Estimated by a model fitted to DFT

Crystal  Symmetry  System  Theory  Remark  Result
3C-SiC  F4̄3m  Feᵢ–Niᵢ complex  ML-estimated HSE06  shallow levels aren't counted  donor level (+/0) above Ev 1.95 eV
monoclinic HfO₂  -  As_Hf–N_O complex  ML-estimated HSE06  shallow levels aren't counted  transition level (2-/4-) above Ev 5.21 eV
diamond cubic Si  Fd3̄m  Cu_Si–Ga_Si complex  surrogate HSE06  shallow levels aren't counted  acceptor level (0/-) above Ev 0.54 eV
wurtzite AlN  P6₃mc  Se_N–Zr_Al complex  ML-estimated HSE06  shallow levels aren't counted  double donor level (2+/+) above Ev 3.56 eV
wurtzite ZnO  -  Fe_Zn–N_O complex  ML-estimated HSE06  shallow levels aren't counted  transition level (3+/+) above Ev 0.04 eV
m-ZrO₂  -  Cu_Zr–Mn_Zr complex  ML-predicted HSE06  shallow levels aren't counted  triple acceptor level (2-/3-) above Ev 2.36 eV
h-BN  P63/mmc  P on B's site next to interstitial Fe  surrogate HSE06  shallow levels aren't counted  double donor level (2+/+) above Ev 1.72 eV
MgO  Fm-3m  Ti on Mg's site next to interstitial Li  ML-predicted HSE06  shallow levels aren't counted  donor level (+/0) above Ev 6.31 eV
α-quartz SiO₂  P3₂21  As_Si–Nᵢ complex  estimated HSE06  shallow levels aren't counted  double donor level (2+/+) above Ev 0.72 eV
2H-WSe2  P63/mmc  Ga on W's site next to Re on W's site  ML-estimated HSE06  shallow levels aren't counted  double acceptor level (-/2-) above Ev 0.72 eV
θ-Al2O3  C2/m  vacancy of Al next to a vacancy of Al  ML-HSE06  shallow levels aren't counted  transition level (4-/5-) above Ev 3.12 eV
α-GaN  -  La_Ga–Sc_Ga complex  ML-estimated HSE06  shallow levels aren't counted  donor level (+/0) above Ev 0.23 eV